Predictions of a model fitted to DFT for known or invented materials (not calculations):

1. Zr2CuAuSi2 (space group P-6m2): ML-r2SCAN shear modulus 82 GPa
2. glassy 41.4TeO2–40.2TiO2–9.5Ga2O3–8.9Ta2O5 (mol%): ML-r2SCAN with HSE06's shift (remark: a learned potential made the glass; this method failed a lab check) predicted Tauc gap 3.88 eV
3. Ta4Nb4MoSe19 (space group F-43m), neutral Se vacancy, in the selenium-rich limit: ML-r2SCAN+rVV10 formation enthalpy 2.51 eV
4. amorphous B67Al21Si12 oxide: ML-r2SCAN+rVV10 (remark: a learned potential made the glass) E_form -2.70 eV/atom
5. Al2AsP (space group P-4m2), La on Al's site: ML-r2SCAN with HSE06 band edges (remark: further charges may be stable) (+/0) level relative to the valence band maximum 0.15 eV
6. germanium (Ge) (space group P6_3/mmc), dilute Co solute: ML-r2SCAN E_sol relative to the pure solute element 1.39 eV
7. glassy Al0.35Hf0.26Y0.26Si0.13O1.385N0.207: ML-r2SCAN with HSE06's shift (remark: a learned potential made the glass; this method failed a lab check) predicted Tauc gap 4.71 eV
8. MgNi2O4 (space group I41/a), (110) surface, from the bulk band edges: ML-r2SCAN VBM depth below vacuum 5.25 eV
9. SrCrReO6 (space group P312): ML-r2SCAN bulk modulus K 104 GPa
10. Gd2NiO4 (space group Cmce), Ni vacancy diffusion, ion charge: 2, path: the easiest: ML-HSE06 on a learned potential's paths migration energy 3.61 eV
11. glassy 64.8ZrO2–13.6K2O–21.6MgO (mol%): ML-r2SCAN+rVV10 (remark: a learned potential made the glass) elastic modulus (E) 92 GPa
12. fcc Al(110) contact on tetragonal CdSnP2(110): ML-r2SCAN+rVV10 with HSE06 band edges (remark: this method failed a lab check) n-type Schottky barrier 0.29 eV
13. CsLi2(NH2)3 (space group Cmcm): ML-r2SCAN+rVV10 valence-band hole effective mass 2.32 mₑ
14. 1L MoSSe (S side down) on a Rh(111) electrode: ML-r2SCAN+rVV10 with HSE06 band edges (remark: this method failed a lab check) n-type Schottky barrier 0.74 eV
15. junction between CdSe1−xTex (x = 0.875) and ZnxMg1−xTe (x = 0.5) (substrate: GaSb(001)): ML-HSE06 + SOC (remark: this method failed a lab check) barrier height for holes going from CdSe0.125Te0.875 to Zn0.5Mg0.5Te 0.40 eV
16. amorphous W64Mo33Ni3: ML-r2SCAN (remark: a learned potential made the glass; the modulus is about 15% above a fully relaxed glass's) elastic modulus (E) 208 GPa